The numbers that follow are not calculations or measurements: all are machine-learned estimates of what the specified method would give. Some random noise has been added.

Estimated pair binding energy for the 1NN complex of the Pd-on-Ge substitution with one Cu atom in an interstitial position in SiGe (F-43m) (remark: all defects neutral) (estimated HSE06): 1.5 eV.
The table lists the estimated HSE06 association energy (energy released on pairing, with all species neutral) for a complex of the In-on-Zn substitution and Li substituting for Zn at nearest-neighbour separation in ZnO (P63mc) as 2.92 eV.
With estimated r2SCAN, the interfacial work of separation (both surfaces relaxed, impurity retained by the one that binds it more strongly) for the Na(110)-on-bixbyite-type Sc2O3(110) interface carrying 0.42 ML of Cl (remark: not checked against measurements) is 0.9 J/m2.
With estimated HSE06, the total vacancy-dopant binding energy for a dopant-vacancy complex of composition TeP3V in Ge (Fd-3m) (remark: all defects neutral) is 6.8 eV.
For C at a site normally held by Si at the plane of contact between V3Pd and SiGe(110) (remark: an idealized interface), the estimated r2SCAN solute segregation energy (energy with the dopant at its preferred interface site less that with it in the semiconductor) is about -1.6 eV.
System: one As atom in place of a host Si atom at the Si(111) face beneath a layer of La4Rh3 (remark: an idealized interface); functional: estimated r2SCAN; minimum segregation energy (interface minus semiconductor interior, at the most favourable site): -1.0 eV.
Result for the Cu_i defect at the interface of amorphous Lu0.8Ti0.2O1.6 on Si(001) (remark: an idealized interface; a learned potential made the glass), estimated r2SCAN level, dopant segregation energy (positive if the dopant prefers the semiconductor interior to every interface site): -1.0 eV.
Our estimated HSE06 estimate of the pair binding energy for a single Hf interstitial in the first coordination shell of one Fe atom in place of a host Hf atom in polar orthorhombic HfO2 (remark: all defects neutral) is 9.7 eV.
Checked the estimated HSE06 binding energy (energy released when two neutral defects form a neutral pair) for a single Ag atom replacing Si adjacent to F at a site normally held by Si in Si (Fd-3m) and got 2.5 eV.
At the estimated r2SCAN+rVV10 level, the relaxed film-substrate work of separation for the Au(111)/SnO2(110) (rutile structure) boundary decorated with Si at 10.5 atoms per nm² (remark: this method failed a lab check: a work of adhesion's change between two substrates) is 2.15 J/m2.
Evaluating the binding energy (neutral pair relative to its separate neutral parts, positive if bound) for Ba at a site normally held by Mo as a nearest neighbour of the V_S defect in bulk 2H-MoS2 with estimated HSE06 gives 3.6 eV.
We report the estimated HSE06 neutral-pair binding energy for a complex of Al at a site normally held by Si and a single N interstitial at nearest-neighbour separation in Si as about 1.4 eV.
